The neutral arsenic vacancy in Hf₅SnAsN [P2₁/c] (As-rich chemical potentials) was studied in ML-r2SCAN, where its defect formation energy equals 3.92 eV.
The neutral selenium vacancy in CdAlPSe [R3m] (Se-rich chemical potentials) was studied in ML-LDA, where its defect formation energy equals 2.46 eV.
Within ML-r2SCAN, a neutral Th vacancy in ThScB4 [Cmmm] (Th-rich) is found to have a defect formation energy of 4.05 eV.
Within ML-r2SCAN, the neutral gold vacancy in Ta₉Fe₃Si₈Au₁₂ [P3m1] (Au-rich chemical potentials) is found to have a defect formation energy of 0.61 eV.